{"formula": "amorphous Sb21Ga79", "xc": "ML-r2SCAN+rVV10", "remark": "a learned potential made the glass", "density [g/cm3]": 5.78}
{"formula": "Ti23.1Al8.5Zr5.1O51.2N12 glass", "xc": "ML-r2SCAN+rVV10", "remark": "a learned potential made the glass", "density [g/cm3]": 4.15}
{"formula": "amorphous Pd68W16Sr16", "xc": "ML-DFT (r2SCAN)", "remark": "a learned potential made the glass", "density [g/cm3]": 9.54}
{"formula": "amorphous Si47Sb10Te43", "xc": "ML-r2SCAN+rVV10", "remark": "a learned potential made the glass", "density [g/cm3]": 4.30}
{"formula": "Nb-Na-O glass (cation ratio Nb:Na = 69:31)", "xc": "ML-r2SCAN+rVV10", "remark": "a learned potential made the glass", "density [g/cm3]": 4.07}
{"formula": "Zn-W-Sn-O glass (cation ratio Zn:W:Sn = 64:22:14)", "xc": "ML-r2SCAN+rVV10", "remark": "a learned potential made the glass", "density [g/cm3]": 6.22}
{"formula": "germanium-arsenic-tellurium glass (42 at.% Ge, 23 at.% As and 35 at.% Te)", "xc": "ML-r2SCAN+rVV10", "remark": "a learned potential made the glass", "density [g/cm3]": 5.33}
{"formula": "amorphous Mg72Zr24B4 oxynitride with 40% N", "xc": "ML-r2SCAN+rVV10", "remark": "a learned potential made the glass", "density [g/cm3]": 3.65}
{"formula": "amorphous Zn47Sb37Hf10Sn6 oxide", "xc": "ML-r2SCAN+rVV10", "remark": "a learned potential made the glass", "density [g/cm3]": 6.39}
{"formula": "amorphous Y45Hf41Ti14 oxide", "xc": "ML-r2SCAN+rVV10", "remark": "a learned potential made the glass", "density [g/cm3]": 6.86}
{"formula": "amorphous Mg51Zr20Al29", "xc": "ML-DFT (r2SCAN)", "remark": "a learned potential made the glass", "density [g/cm3]": 3.12}
{"formula": "arsenic-selenium-sulfur glass (51 at.% As, 31 at.% Se and 18 at.% S)", "xc": "ML-r2SCAN+rVV10", "remark": "a learned potential made the glass", "density [g/cm3]": 4.08}